Output of a DFT surrogate for possibly hypothetical materials (not simulated directly)

With ML-r2SCAN+rVV10, we obtain for orthorhombic Pr3RhC4 in Immm an E-modulus of 143 GPa. With ML-r2SCAN+rVV10, we obtain for orthorhombic K7Cd4In6Bi4As7 in Pmm2 an E-modulus of 47 GPa.